Machine-learning estimates, not calculations

surrogate r2SCAN+rVV10 gives P6222 NbSi2(10-10) on P-6m2 ZrTe(10-10) a work of interfacial separation of 1.38 J m-2.
surrogate r2SCAN+rVV10 predicts that cubic Cu₃Au(110) covered by rhombohedral Sb(0001) has a work of interfacial separation of 1.31 J m-2.
surrogate r2SCAN+rVV10 predicts that hexagonal YCu₅(101̄0) covered by tetragonal NbPd₃(112) has a work of interfacial separation of 3.32 J m-2.
surrogate r2SCAN+rVV10 predicts that P63/mcm Zr5Al3C(10-10) on P-43m Cu3TaSe4(110) (remark: this method failed a lab check: work of separation) has a work of interfacial separation of 1.83 J m-2.
surrogate r2SCAN+rVV10 predicts that rhombohedral KNdS₂(0001) covered by tetragonal FeNi(001) (remark: this method failed a lab check: work of separation) has a work of interfacial separation of 0.35 J m-2.
surrogate r2SCAN+rVV10 predicts that tetragonal TmOI(001) covered by β-NaN₃(011̄2) has a work of interfacial separation of 0.21 J m-2.
surrogate r2SCAN+rVV10 gives orthorhombic Fe₃Al₂Si₄(001) covered by hexagonal Tm(0001) a work of interfacial separation of 3.87 J m-2.
surrogate r2SCAN+rVV10 predicts that L12 ScRh₃(100) covered by tetragonal CoSn₂(110) has a work of interfacial separation of 3.45 J m-2.